The numbers that follow are not calculations or measurements: all are machine-learned estimates of what the specified method would give. Some random noise has been added.

When a nitrogen–platinum defect pair ($\mathrm{N_{O}}$–$\mathrm{Pt_{Sn}}$) in rutile tin dioxide is treated with ML-HSE06 hybrid DFT, the pair binding energy (isolated defects minus complex) for neutral defects is about 1.3 eV.
In the ML-HSE06 hybrid DFT description of Zn on La's site next to Zr on La's site in rhombohedral LaAlO3 (R-3c), the binding energy for neutral defects (energy released on pairing) is about 4.3 eV.
For W_{Ti}-Ge_{Ti} in anatase TiO2, ML-HSE06 hybrid DFT gives the binding energy (neutral pair from neutral constituents, energy cost of separating the pair) as 0.6 eV.
We consider a layer of TiAl(101) on a substrate of Ti-terminated Ti$_{2}$SnC(0001) with carbon at a coverage of 0.20 ML sandwiched between them (remark: this method has passed no lab check, and failed one on pairs that react), for which the ML-r²SCAN+rVV10 relaxed interfacial work of separation is about 4.49 J/m².
Our ML-HSE06 hybrid DFT estimate of the E<sub>b</sub> (neutral defects, energy released on pairing) for Ni at an interstitial site neighboring a Pd atom occupying a Mo lattice site in 2H-MoS<sub>2</sub> (P6<sub>3</sub>/mmc) is about 1.2 eV.
The ML-HSE06 hybrid DFT result for the association energy for neutral pair from neutral constituents (positive if bound) of a zirconium–boron defect pair (Zr_Si–B_i) in Si is about 4.16 eV.
For Ni on Ge's site next to Sb on Ge's site in zinc-blende SiGe (F-43m, an ordered alloy), we find the ML-HSE06 hybrid DFT pair binding energy (neutral defects, positive if bound) to be 1.48 eV.
Note on a defect pair of niobium at an interstitial site and a substitutional oxygen atom in germanium (Ge): E_bind (energy cost of separating the pair) for neutral pair from neutral constituents with ML-HSE06 hybrid DFT is about 2.8 eV.
